Approximate values: calculated results with some random noise added.

For reference, the approximate r²SCAN barrier to migration along the (0 0 1) plane for diffusion of interstitial Ni in wurtzite beryllium monoxide (P63mc, No. 186, +2 charge state, unpaired electrons: 2) is 1.64 eV.
With exchange and correlation described by approximate r²SCAN, the energy barrier for three-dimensional migration for Sn migration by the vacancy mechanism in Mo (Im-3m, bcc, on Mo's site, paired with a vacancy of Mo) is about 1.84 eV.
The short answer is that the approximate r²SCAN migration barrier along [0 1 0] for N migration by the vacancy mechanism in Al2O3 (C2/m, θ-phase, on O's site, paired with a vacancy of O, charge -1) (remark: At the highest saddle the closed shell isn't the lowest electronic state) is about 4.9 eV.
The energy barrier for three-dimensional migration for the N–vacancy pair moving on the O sublattice in α-quartz germanium(IV) oxide (P3121, No. 152, -1 charge state) (remark: At the highest saddle the closed shell isn't the lowest electronic state), according to approximate r²SCAN, is 3.2 eV.
Note on diffusion of interstitial Fe in rutile titanium(IV) oxide (P42/mnm, No. 136, +3 charge state, unpaired electrons: 3) (remark: The test that the top is a first-order saddle didn't settle; If the spin changes on the way, to 5 unpaired electrons, the barrier in r2SCAN could be as low as 0.20 eV; In HSE06 the form with 5 unpaired electrons is 0.30 eV lower, and its own barrier is 0.24 eV): migration barrier along [0 0 1] with approximate r²SCAN is 1.2 eV.
We consider diffusion of interstitial Sn in hexagonal boron nitride (P63/mmc, No. 194, neutral, unpaired electrons: 2), for which the approximate r²SCAN barrier to migration along the (0 0 1) plane is about 0.01 eV.
[approximate r²SCAN] The energy barrier for three-dimensional migration for S migration by the interstitial mechanism in SiC (F-43m, 3C, charge 0) (remark: r2SCAN's barrier changed by +0.32 eV from the smaller supercell to the larger, so it may not be converged in the cell's size) is 1.74 eV.
This section concerns K migration by the interstitial mechanism in Al2O3 (C2/m, θ-phase, charge +1), whose migration barrier along [0 1 0] in approximate r²SCAN is 0.9 eV.
The approximate HSE prediction for the energy barrier for three-dimensional migration of diffusion of interstitial N in fluorite-type calcium difluoride (Fm-3m, No. 225, -1 charge state, unpaired electrons: 2) is 0.86 eV.
The approximate r²SCAN functional places the energy barrier for three-dimensional migration for diffusion of interstitial B in zincblende zinc monoselenide (F-43m, No. 216, +3 charge state) at 1.26 eV.
